Machine-learning estimates, not calculations

When cubic TiIr₃(110) covered by H-phase Ti₂AlN(0001) is calculated with ML-r2SCAN+rVV10, the ideal work of separation is 5.97 J/m².

We ran ML-r2SCAN+rVV10 on I4/mcm CuAl2(101) on Cmcm YGe(001) and found that its ideal work of separation is 1.91 J/m².

We ran ML-r2SCAN+rVV10 on face-centered cubic Al(100) covered by cubic NbO(100) and found that its ideal work of separation is 2.96 J/m².

We ran ML-r2SCAN+rVV10 on cubic CoSi₂(110) covered by rutile-type RuO₂(110) and found that its ideal work of separation is 2.82 J/m².

We ran ML-r2SCAN+rVV10 on P63/mmc SrAgP(10-12) on R-3m RbSmSe2(0001) and found that its ideal work of separation is 0.35 J/m².

We ran ML-r2SCAN+rVV10 on orthorhombic Ca₂Si(100) covered by orthorhombic TiGe₂(010) (remark: this method failed a lab check: work of separation) and found that its ideal work of separation is 1.54 J/m².

We ran ML-r2SCAN+rVV10 on cubic MgAu(111) covered by tetragonal Hf₂Si(211) and found that its ideal work of separation is 2.64 J/m².

When orthorhombic CaTi₂O₄(021) covered by hexagonal MoP(101̄0) is calculated with ML-r2SCAN+rVV10, the ideal work of separation is 2.97 J/m².